These calculated values have been blurred a little, so none is exact

baddeleyite-type hafnium dioxide, substitutional fluorine on the oxygen site neighboring an oxygen monovacancy; approximate HSE06 hybrid DFT; (-/2-) double acceptor level above the valence band: 5.52 eV